## TbBiSe3 (Cmcm)
ML-r2SCAN+rVV10 results
isotopically pure average lattice thermal conductivity at 300 K (r2SCAN, BTE): 1.27 W m⁻¹ K⁻¹

## Fr3Cs8RbAs4 (I212121, No. 24), 300 K
ML-r2SCAN+rVV10 results
k_L (no isotope scattering): 0.272 W m⁻¹ K⁻¹

## HfSnTe4 (Cmc21, No. 36), temperature: 300
ML-r2SCAN+rVV10 results
isotopically pure average lattice thermal conductivity at 300 K (r2SCAN, BTE): 2.51 W m⁻¹ K⁻¹

## Rb2PdSe2 (Immm, No. 71)
ML-r2SCAN+D4 results
isotopically pure average lattice thermal conductivity at 300 K (r2SCAN, BTE): 2.35 W m⁻¹ K⁻¹

## FeSiO4 (P21/c), at 300 K
ML-r2SCAN+U results
k_L (no isotope scattering): 8.4 W m⁻¹ K⁻¹

## C5H10N2O (Cc, No. 9), 300 K
ML-r2SCAN+rVV10 results
k_L (no isotope scattering): 1.74 W m⁻¹ K⁻¹

## BaLaAgSe3 (Cmcm, No. 63), 300 K
ML-r2SCAN+rVV10 results
k_L (no isotope scattering): 1.43 W m⁻¹ K⁻¹

## Y2ZrGeTe6 (I4/m, No. 87), temperature: 300
ML-r2SCAN+rVV10 results
isotopically pure average lattice thermal conductivity at 300 K (r2SCAN, BTE): 0.95 W m⁻¹ K⁻¹